Surrogate-model predictions

Calculations on the NbC(100)/BPO4(100) interface with estimated r²SCAN+rVV10 (remark: this method failed a lab check: work of separation) yield a work of separation of 0.4 J/m². With estimated r²SCAN+rVV10, we obtain for Fd-3m Bi2Ir2O7(100) on P4/nmm HfSiS(001) a work of separation of 1.1 J/m². Calculations on the Ta2Si(112)/AgMg(110) interface with estimated r²SCAN+rVV10 (remark: this method has passed no lab check, and failed one on pairs that react) yield a work of separation of 2.3 J/m². With estimated r²SCAN+rVV10, we obtain for the Co2MnAl(111)/Hf2S(0001) interface a work of separation of 4.7 J/m². With estimated r²SCAN+rVV10, we obtain for the orthorhombic CaSnO3(010)/AlP(110) interface a work of separation of 2 J/m². Calculations on P21/m TaSe3(001) on P61 In2Se3(10-10) with estimated r²SCAN+rVV10 (remark: this method failed a lab check: work of separation) yield a work of separation of 0.3 J/m². With estimated r²SCAN+rVV10, we obtain for P-6m2 NbN(10-10) on P63/mmc Ti2AlN(0001) a work of separation of 5 J/m². With estimated r²SCAN+rVV10, we obtain for Cu(111) on SrMoO4(001) (scheelite structure) (remark: this method failed a lab check: a work of adhesion's change between two substrates) a work of separation of 0.6 J/m². With estimated r²SCAN+rVV10, we obtain for the SmRh(111)/PdHg(111) interface a work of separation of 2.9 J/m². Calculations on the AlB2(0001)/CuGaSe2(101) interface with estimated r²SCAN+rVV10 (remark: this method failed a lab check: work of separation) yield a work of separation of 1.2 J/m². Calculations on the FePd(001)/LiF(100) interface with estimated r²SCAN+rVV10 (remark: this method failed a lab check: work of separation) yield a work of separation of 1.3 J/m². Calculations on Fm-3m PaN(100) on Pm-3m YPt3(110) with estimated r²SCAN+rVV10 yield a work of separation of 4.5 J/m². Calculations on the LiNbO3(11−20)/Au(001) interface with estimated r²SCAN+rVV10 (remark: this method failed a lab check: a work of adhesion's change between two substrates) yield a work of separation of 0.7 J/m². Calculations on Pm-3m MgAu(110) on P63/mmc ZrNi3(0001) with estimated r²SCAN+rVV10 yield a work of separation of 2.9 J/m². Calculations on the Nb21S8(100)/NbAs2(10-1) interface with estimated r²SCAN+rVV10 yield a work of separation of 2.6 J/m². Calculations on the YPt3(100)/GaAs(100) interface with estimated r²SCAN+rVV10 (remark: this method failed a lab check: work of separation) yield a work of separation of 3.4 J/m². With estimated r²SCAN+rVV10, we obtain for the LaMg2(100)/ThP(100) interface a work of separation of 1.3 J/m². Calculations on the Tm2O2S(0001)/Sb2Te3(0001) interface with estimated r²SCAN+rVV10 yield a work of separation of 0.3 J/m². With estimated r²SCAN+rVV10, we obtain for the tetragonal MoO2(001)/Mo5Si3(100) interface a work of separation of 3 J/m². With estimated r²SCAN+rVV10, we obtain for the FePt(100)/Zr2Se(100) interface a work of separation of 3.4 J/m². Calculations on Cmcm CaTi2O4(001) on R-3 ZnTiO3(0001) with estimated r²SCAN+rVV10 (remark: this method failed a lab check: work of separation) yield a work of separation of 2 J/m². Calculations on the Li3PO4(110)/Pb(001) interface with estimated r²SCAN+rVV10 (remark: this method failed a lab check: a work of adhesion's change between two substrates) yield a work of separation of 0.3 J/m². Calculations on the HfSe2(0001)/BaAgP(0001) interface with estimated r²SCAN+rVV10 yield a work of separation of 0.6 J/m². With estimated r²SCAN+rVV10, we obtain for the YMg(100)/ZrPtGe(001) interface a work of separation of 4 J/m².